Neural-network predictions for known or invented materials (not first-principles results):

ML-DFT-r2SCAN run on Th4Zr3ZnNiAg3 (space group P-62m) finished: room-temperature resistivity = 98 μΩ·cm
ML-r2SCAN+rVV10 run on monolayer WSSe (Se side down) on Tl(10-10) finished: unrelaxed work of adhesion = 0.37 J m⁻²
ML-r2SCAN with HSE06 band edges run on Ti3Ir deposited on Si(110) (remark: this method failed a lab check) finished: Schottky barrier height for electrons = 0.34 eV
ML-r2SCAN+rVV10 with HSE06 band edges run on Al2SnTe (space group I-42d), N on Sn's site, in the growth that favours it most (remark: further charges may be stable) finished: formation energy ΔE_f with the Fermi level at the center of the bandgap = 3.30 eV
ML-r2SCAN on a learned potential's paths run on CaTi2O6 (space group P-31m), vacancy-mediated Ca self-diffusion, ion charge: 2, path: the easiest finished: migration energy barrier = 1.81 eV
ML-r2SCAN+rVV10 with HSE06 band edges run on Mo3Ga(110)/AlInAs2(100) [zincblende (110)] (remark: this method failed a lab check) finished: Schottky barrier height for electrons = 0.63 eV
ML-DFT-r2SCAN run on Ba4Zn5Al (space group I4mm) finished: predicted band gap E_g = 0.00 eV
ML-DFT-HSE06 run on RhGeTe3 (space group R-3), Br replacing Te (remark: further charges may be stable) finished: (+/0) level relative to the valence band maximum = 0.50 eV